Task: estimate the ML-r²SCAN result for PdAuGa3 intermetallic (Immm).
Answer: ΔHf -0.3 eV atom⁻¹

Task: estimate the ML-r2SCAN with HSE06 band edges result for V(Se) in Mg3HgGe4Te9Se3 (P-421m) (remark: further charges may be stable).
Answer: (1+/0) level relative to the valence band maximum 0.3 eV